These notes report only estimates from a machine-learned model of what the named methods would give, not calculations or measurements. Some random noise has been added.

Method: ML-estimated hybrid DFT (HSE06); property: Eb for neutral pair from neutral constituents (energy cost of separating the pair); structure: a silicon-for-nitrogen substitution paired with a tungsten-for-boron substitution in h-BN (No. 194); value: 1.9 eV.
ML-estimated DFT (r2SCAN) puts the segregation energy (negative when the best interface site is more stable than a site inside the semiconductor) for an interstitial Pt atom at the interface of a-Al0.6Hf0.4O1.7 on SiGe(001) (remark: an idealized interface; a learned potential made the glass) at -0.4 eV.
Property: binding energy (energy released on pairing) for neutral defects; system: W_Si–Ag_i in Si (silicon); ML-estimated hybrid DFT (HSE06) value: about 3.09 eV.
Method: ML-estimated hybrid DFT (HSE06); property: pairing energy (neutral defects, energy released on pairing); structure: a pair made of a chromium dopant on a zinc site and a zirconium interstitial defect in InGaZnO₄ (IGZO) (P2/m, #10, ordered mixed crystal); value: about -0.4 eV.
We consider an overlayer of Ag(111) on RuO2(110) with 5.1e14 atoms/cm² of Cl at the buried interface (remark: this method has passed no lab check, and failed one on pairs that react), for which the ML-estimated r²SCAN+rVV10 work of separation after relaxation is 0.6 J m⁻².
The ML-estimated DFT (r2SCAN) result for the segregation energy (final minus initial energy as the dopant leaves the semiconductor interior for the best interface site) of an interface between Cr3Ga and Si(001) containing the F_i defect (remark: an idealized interface) is -1.46 eV.
